crystalline CdMoC2/a-HfO2, with 7 O/nm² at the interface by ML-r²SCAN (remark: a learned potential made the glass) -> rigid work of separation 2.71 J/m²